Surrogate-model predictions for possibly hypothetical materials

Task: estimate the ML-r²SCAN+rVV10 with HSE06 band edges result for delafossite PtCoO2(01-12) deposited on trigonal Se(10-10) (remark: this method failed a lab check).
Answer: electron barrier 0.78 eV

Task: estimate the ML-r²SCAN+rVV10 with HSE06 band edges result for α-Al(110) deposited on tetragonal InGaP2(100) [zincblende (110)], lattice match 3 (remark: this method failed a lab check).
Answer: electron barrier 0.92 eV

Task: estimate the ML-r²SCAN+rVV10 with HSE06 band edges result for cubic MgAu(110) deposited on cubic CsAu(110) (remark: this method failed a lab check).
Answer: electron barrier -0.06 eV

Task: estimate the ML-r²SCAN+rVV10 with HSE06 band edges result for rhombohedral Bi(01-12) deposited on orthorhombic BeSiN2(010) (remark: this method failed a lab check).
Answer: electron barrier 3.72 eV

Task: estimate the ML-r²SCAN+rVV10 with HSE06 band edges result for hexagonal Nd(0001) deposited on γ-Sr2GeSe4(010), lattice match 2 (remark: this method failed a lab check; 4f levels left out).
Answer: electron barrier 0.30 eV

Q: What does ML-r²SCAN+rVV10 with HSE06 band edges give for orthorhombic Ag3Sn(021) deposited on trigonal SrMg2Bi2(0001) (remark: this method failed a lab check)?
A: The electron barrier is 0.72 eV.

Q: What does ML-r²SCAN+rVV10 with HSE06 band edges give for tetragonal TiAl3(112) deposited on tetragonal BaHI(001) (remark: this method failed a lab check)?
A: The electron barrier is 1.19 eV.

Q: What does ML-r²SCAN+rVV10 with HSE06 band edges give for P6/mmm LaCu2(10-11) on F-43m NbRuSb(110), fit 2 (remark: this method failed a lab check)?
A: The electron barrier is 0.39 eV.

Q: What does ML-r²SCAN+rVV10 with HSE06 band edges give for tetragonal TiH2(101) deposited on cubic GaAs(110) (remark: this method failed a lab check)?
A: The electron barrier is 0.52 eV.

Q: What does ML-r²SCAN+rVV10 with HSE06 band edges give for hexagonal Nd(0001) deposited on hexagonal MoSe2(0001) (remark: this method failed a lab check; 4f levels left out)?
A: The electron barrier is 0.51 eV.

Q: What does ML-r²SCAN+rVV10 with HSE06 band edges give for Fm-3m LaH2(110) on P-3m1 SnS2(0001) (remark: this method failed a lab check)?
A: The electron barrier is 0.36 eV.

Q: What does ML-r²SCAN+rVV10 with HSE06 band edges give for orthorhombic Mo2C(101) deposited on trigonal SrMg2N2(10-11), lattice match 3 (remark: this method failed a lab check)?
A: The electron barrier is 0.93 eV.

Task: estimate the ML-r²SCAN+rVV10 with HSE06 band edges result for P-31c Ti3O(0001) on Cmce Ba5Sb4(201), fit 2 (remark: this method failed a lab check).
Answer: electron barrier 0.12 eV

Task: estimate the ML-r²SCAN+rVV10 with HSE06 band edges result for orthorhombic Nb3B4(001) deposited on HfO2(010) (Pbca), lattice match 2 (remark: this method failed a lab check).
Answer: electron barrier 1.60 eV

Q: What does ML-r²SCAN+rVV10 with HSE06 band edges give for P63/mmc CuS(0001) on R-3 BaSnF6(11-20), fit 2 (remark: this method failed a lab check)?
A: The electron barrier is 0.78 eV.

Q: What does ML-r²SCAN+rVV10 with HSE06 band edges give for α-Ta(110) deposited on rhombohedral LaCuO2(01-12) (remark: this method failed a lab check)?
A: The electron barrier is 1.16 eV.

Task: estimate the ML-r²SCAN+rVV10 with HSE06 band edges result for cubic MgAu(100) deposited on orthorhombic RuSb2(101) (remark: this method failed a lab check).
Answer: electron barrier 0.32 eV

Task: estimate the ML-r²SCAN+rVV10 with HSE06 band edges result for monoclinic Pd7Se2(001) deposited on pyrite-type PtAs2(110) (remark: this method failed a lab check).
Answer: electron barrier 0.32 eV

Q: What does ML-r²SCAN+rVV10 with HSE06 band edges give for hexagonal close-packed Os(10-10) deposited on rhombohedral BaGeF6(01-12) (remark: this method failed a lab check)?
A: The electron barrier is 2.31 eV.

Q: What does ML-r²SCAN+rVV10 with HSE06 band edges give for orthorhombic RuB2(110) deposited on hexagonal AlN(10-10), lattice match 4 (remark: this method failed a lab check)?
A: The electron barrier is 2.69 eV.

Q: What does ML-r²SCAN+rVV10 with HSE06 band edges give for face-centered cubic Ag(111) deposited on orthorhombic Bi2O2S(011), lattice match 2 (remark: this method failed a lab check)?
A: The electron barrier is -0.25 eV.

Task: estimate the ML-r²SCAN+rVV10 with HSE06 band edges result for hexagonal Sr(10-11) deposited on cubic InP(111)A, lattice match 2 (remark: this method failed a lab check).
Answer: electron barrier 0.31 eV

Q: What does ML-r²SCAN+rVV10 with HSE06 band edges give for P63/mmc AuSn(10-11) on Pmc21 ScAlN2(110) [wurtzite (10-10)] (remark: this method failed a lab check)?
A: The electron barrier is 2.06 eV.

Task: estimate the ML-r²SCAN+rVV10 with HSE06 band edges result for cubic LaSe(100) deposited on orthorhombic InOF(100) (remark: this method failed a lab check).
Answer: electron barrier -0.58 eV